Within ML-r2SCAN+rVV10, tetragonal Ga₂SiS [I-42d] (remark: without LO-TO splitting) is found to have a highest optical phonon frequency at Γ of 412 cm^-1. Within ML-r2SCAN with HSE06 band edges, Ni_{Ag} in monoclinic Cs₃Be₄Ag₉F₂₀ (cesium beryllium silver fluoride) [P2] (remark: further charges may be stable) is found to have a (−/0) level relative to the valence band maximum of 3.34 eV. Within ML-HSE06, N on O's site in MgZnO2 [P3m1] (remark: further charges may be stable) is found to have a (0/+) level relative to the valence band maximum of 0.63 eV. The (0001) surface plane of trigonal Mg₁₂Zn₇Nb₂ intermetallic [P-3] was studied in an ML model of the study of adsorption in HSE06+D4 (starting from r2SCAN's structures), where its OH adsorption energy (HSE06+D4) equals -1.62 eV. The (113) surface of LaAu5Ni3 [Cmcm] was studied in ML-BEEF-vdW, on RPBE's structures, where its H adsorption energy (BEEF-vdW) equals -0.30 eV. monoclinic Ca₃Al₁₄O₂₄ (calcium aluminum oxide) [Cm] was studied in ML-r2SCAN+rVV10, where its electron effective mass m* equals 0.48 m0. trigonal Ni₂In₃(01-11)/orthorhombic GeAsSe(001) was studied in ML-r2SCAN+rVV10 (remark: this method failed a lab check), where its ideal work of separation (W_sep) equals 0.62 J/m². Within ML-PBEsol, the (110) surface plane of monoclinic InCr₂AlO₆ (indium chromium aluminum oxide) [C2/c] is found to have an IP of 5.30 eV. Within ML-r2SCAN+rVV10 with HSE06 band edges, monolayer WSi2N4 on ZrN(100) (remark: this method failed a lab check) is found to have a Schottky barrier Φn of -0.05 eV. Within ML-r2SCAN+rVV10, Cr(110) on BeO(11−20) (wurtzite structure) (remark: this method failed a lab check) is found to have a separation work of 1.11 J/m². orthorhombic Nb₃IrB₄ (niobium iridium boride) [Pmmm] was studied in ML-LDA, where its compression modulus equals 311 GPa. Within ML-r²SCAN, a-ZrO₂ with a Ti₃Pt metal gate, with 7 O/nm² at the interface (remark: a learned potential made the glass) is found to have a work per unit area to separate the interface without relaxation of 3.87 J/m². a-B₂₃.₅Si₁₀.₈Hf₃O₆₂.₈ was studied in ML-r2SCAN+rVV10 (remark: a learned potential made the glass), where its ΔEf equals -2.76 eV atom⁻¹. Within ML-r²SCAN, monoclinic Ca₂InRuO₆ (calcium indium ruthenium oxide) [P2₁/c] (remark: without LO-TO splitting) is found to have a highest optical phonon frequency at Γ of 731 cm^-1. tetragonal TaV₃O₁₀ (tantalum vanadium oxide) [P4/n] was studied in ML-r2SCAN+U, where its compression modulus equals 42.9 GPa. triclinic Na₂OF₃ [P-1] was studied in ML-r2SCAN+rVV10 and HSE06, where its εs equals 4.75.